Machine-learning estimates, not calculations

| Crystal | Theory | Ideal work of separation [J/m²] |
|---|---|---|
| cobalt monosilicide (100) [P2₁3] grown on Pd₃Sn(110) [Pm3̄m] | surrogate r2SCAN+rVV10 | 3.15 |
| Fm-3m Pd(100) on Pbam Ru5Si3(110) | surrogate r2SCAN+rVV10 | 4.26 |
| nickel fluoride (110) [P4₂/mnm] grown on cadmium bromide (0001) [P6₃mc] | surrogate r2SCAN+rVV10 | 0.21 |
| P63/mmc Ru(0001) on Pnma PtGe(011) | surrogate r2SCAN+rVV10 | 3.03 |